Estimates, from a fitted model

Columns: ML-estimated band gap E_g [electron-volts]; ML-estimated bulk modulus [GPa]
Li1.63As0.1S1.37 = 2.63, 30.3
KTlC7Se2 = 2.42, 22.2
YbPbF5 = 4.62, 66
ZnS0.3Se0.7 = 2.82, 69
BePS = 1.99, 52
Zn0.75In2.058Al0.042Ag0.2Te4 = 1.09, 29.9
Rb5Eu2Sc3S10 = 2.15, 46.5
La3AgSnTe7 = 1.04, 41.2
K2Ta6Ge5Te8Se25 = 1.18, 23.5
Rb3(Ag4Se3)2 = 0.97, 33.2
Cd2.8Zn1.2SiS6 = 3.02, 52
Cs2ZnSn3S0.1Se7.9 = 2.06, 18.7
Tb2LaO4Cl = 4.99, 93
In1.55Ga0.45CuS3.5 = 1.59, 67
As0.25Se0.75 = 1.79, 12.6
SmZnNaP2 = 1.33, 58
Zn0.7Hg0.3Se = 1.34, 60
RbCd4Ga5Te12 = 1.60, 25.2
Sr3N0.8648S0.0552O0.06Sb = 1.16, 50
Mn2N3Br = 2.18, 47.0
Zr2.4Hf0.6Ni3Sb4 = 0.23, 121
Ge0.09Sn0.91Sb2Te4 = 0.35, 32.0
ZnSe0.26S0.74 = 3.23, 74
Cs3Sb2Br8.02I0.98 = 2.37, 13.6
KS2H3O6 = 6.60, 16.5
TaAgGe2O7 = 3.65, 97
RbTb2KSe4 = 2.89, 39.2
CdMgGe2P4 = 2.05, 75
In0.53Ga0.47Bi0.03As0.97 = 0.62, 66
C2/m InK3Se2 = 1.97, 17.1
SrTb2ZnO5 = 4.56, 133
Co0.008SZn0.992 = 3.67, 77